Surrogate-model predictions

At the surrogate r2SCAN+rVV10 level, Au(100) deposited on LiAlSi(110) (remark: this method failed a lab check: work of separation) shows a work of separation (WoS) of 2.28 J m⁻².
At the surrogate r2SCAN+rVV10 level, TbTe(100) deposited on PtGeSe(010) (remark: this method failed a lab check: work of separation) shows a work of separation (WoS) of 1.3 J m⁻².
At the surrogate r2SCAN+rVV10 level, Pt2Ge3(100) deposited on Mo2N(100) shows a work of separation (WoS) of 2.97 J m⁻².
At the surrogate r2SCAN+rVV10 level, CsCl(100) deposited on cubic GeTe(100) shows a work of separation (WoS) of 0.3 J m⁻².
At the surrogate r2SCAN+rVV10 level, Fm-3m Co2MnSn(100) on Im-3m Mo(100) shows a work of separation (WoS) of 4.89 J m⁻².
At the surrogate r2SCAN+rVV10 level, Bi(0001) deposited on CuS(0001) shows a work of separation (WoS) of 0.67 J m⁻².
At the surrogate r2SCAN+rVV10 level, LaOCl(001) deposited on SrAl4O7(110) shows a work of separation (WoS) of 0.44 J m⁻².
According to surrogate r2SCAN+rVV10, Sr2Nb5O9(001) deposited on Pt2B(0001) has a work of separation (WoS) of 2.02 J m⁻².